{"compound": "a-La₀.₉Al₀.₁O₁.₅ gate dielectric on monolayer MoTe₂", "method": "ML-r2SCAN with hybrid band edges", "remark": "a learned potential made the glass; this method failed a lab check", "electron injection barrier [eV]": 3.20}